Every entry in this file is a machine-learned estimate of what the listed functional would return, not a calculated or measured result. Some random noise has been added.

Entry for an adsorbed Fe atom paired with a single Se vacancy at nearest-neighbour distance in single-layer WSe2: ML-HSE06 neutral-state binding energy = about 2.4 eV.
Within ML-HSE06, the binding energy (positive if they attract) (between neutral defects) for the Ag–vacancy complex (Agᵢ–V(O)) in zircon-type ZrSiO₄ comes to about 3.42 eV.
Evaluating the neutral-state binding energy for the nearest-neighbour configuration of one O atom adsorbed on the sheet and Pt at a site normally held by Mo in single-layer MoSe2 with ML-HSE06 gives about 0.7 eV.
Next is the complex formed by Zn substituting for B and an interstitial Co atom in h-BN, where ML-HSE06 puts the binding energy for neutral pair from neutral constituents (positive means attraction) at 5.2 eV.
The ML-HSE06 prediction for the pairing energy for neutral pair from neutral constituents (positive if bound) of the Br-Mo pair (Br(O)–Moᵢ) in antiferrodistortive strontium titanium oxide is 0.4 eV.
Density functional theory with ML-HSE06 puts the E_b (positive = bound) for neutral pair from neutral constituents for a substitutional palladium impurity at the germanium site adjacent to a substitutional yttrium impurity at the germanium site in rutile germania at about 0.6 eV.
Result for the F$_\text{i}$–Zr$_\text{i}$ complex in wurtzite zinc(II) oxide, ML-HSE06 level, binding energy (positive if they attract) (between neutral defects): 3.41 eV.
Here the E<sub>bind</sub> (neutral defects, positive if bound) for P substituting for Si complexed with As substituting for O in tetragonal HfSiO<sub>4</sub> (hafnium silicate) (I4<sub>1</sub>/amd) is given by ML-HSE06 as about 4.0 eV.
In this work, the pairing energy (neutral pair from neutral constituents, > 0 is attractive) for a pair made of a missing lanthanum atom and a substitutional phosphorus impurity at the lanthanum site (V_La–P_La) in hexagonal lanthanum oxide at the ML-HSE06 level is 4.9 eV.
The ML-HSE06 value of the binding energy (positive if they attract) (between neutral defects) for B on the Si site paired with a Cr interstitial defect (B_Si–Cr_i) in quartz (SiO2) (P3_221) is 6.6 eV.
The Eb (neutral pair from neutral constituents, energy released on pairing) for interstitial Cr next to interstitial Zr in ceria (CeO2) (Fm-3m), according to ML-HSE06, is 0.7 eV.
With exchange and correlation described by ML-HSE06, the Eb (neutral defects, isolated defects minus complex) for the antimony–sulfur complex (Sb_O–S_i) in cubic Y2O3 (Ia-3) is 1.9 eV.
Within ML-HSE06, the association energy for neutral defects (positive if bound) for a substitutional gallium impurity at the germanium site complexed with a tantalum interstitial defect (Ga_Ge–Taᵢ) in quartz-type GeO₂ comes to 4.78 eV.
With exchange and correlation described by ML-HSE06, the pairing energy (neutral pair from neutral constituents, positive means attraction) for interstitial Mo next to interstitial Na in cubic Sc2O3 (Ia-3) is about 0.3 eV.
For a system consisting of H on O's site next to interstitial Nb in α-quartz SiO2 (P3221), the ML-HSE06 binding energy E$_{b}$ for neutral defects (isolated defects minus complex) is 2.6 eV.
Next is the Bi-Sr pair (Bi(Si)–Sr(Si)) in zinc-blende SiC, where ML-HSE06 puts the binding energy of the complex (neutral defects, positive if bound) at 1.86 eV.
This section concerns the Ru interstitial neighboring a Se-for-S substitution in 2H-moly disulfide, whose association energy for neutral pair from neutral constituents (positive = bound) in ML-HSE06 is 0.5 eV.
